Machine-learning estimates, not calculations

CoGa(111) (Pm3̄m) on a PdTe₂(0001) (P3̄m1) substrate by surrogate r2SCAN+rVV10 → work of separation per unit area 2.68 J/m²
Ti₂O(101̄0) (P3̄m1) on a MoO₂(100) (P4₂/mnm) substrate by surrogate r2SCAN+rVV10 → work of separation per unit area 4.51 J/m²
P63/mmc TaS2(0001) on P42/mnm RuO2(101) by surrogate r2SCAN+rVV10 → work of separation per unit area 0.44 J/m²
Fdd2 Au2O3(110) on Fm-3m NaCl(110) by surrogate r2SCAN+rVV10 → work of separation per unit area 1.28 J/m²
LiO(112̄0) (P6₃/mmc) on a Sr₂GeSe₄(010) (Ama2) substrate by surrogate r2SCAN+rVV10 → work of separation per unit area 1 J/m²
PrMg(110) (Pm3̄m) on a MgI₂(011̄1) (P3̄m1) substrate by surrogate r2SCAN+rVV10 (remark: this method failed a lab check: work of separation) → work of separation per unit area 0.68 J/m²
NiAl(110) (Pm3̄m) on a TeO₃(011̄2) (R3̄c) substrate by surrogate r2SCAN+rVV10 (remark: this method failed a lab check: work of separation) → work of separation per unit area 4.66 J/m²
Mo₂B(211) (I4/mcm) on a BiOI(001) (P4/nmm) substrate by surrogate r2SCAN+rVV10 (remark: this method failed a lab check: work of separation) → work of separation per unit area 0.75 J/m²
P4132 Ta3Al2C(100) on Pnma SrCO3(101) by surrogate r2SCAN+rVV10 (remark: this method failed a lab check: work of separation) → work of separation per unit area 1.21 J/m²
YCo₅(101̄0) (P6/mmm) on a SnO₂(100) (P4₂/mnm) substrate by surrogate r2SCAN+rVV10 (remark: this method failed a lab check: work of separation) → work of separation per unit area 2.79 J/m²
Mo₃Ga(100) (Pm3̄n) on a TaO₂(110) (P4₂/mnm) substrate by surrogate r2SCAN+rVV10 → work of separation per unit area 2.46 J/m²
P-3m1 Ta2C(0001) on Fd-3m Si(110) by surrogate r2SCAN+rVV10 (remark: this method failed a lab check: work of separation) → work of separation per unit area 4.35 J/m²